Machine-learning estimates, not calculations

We ran surrogate r2SCAN on interstitial Cu diffusion in La2O3 (space group P-3m1) (hexagonal, charge -1) and found that its hopping barrier for long-range diffusion is 0.75 eV.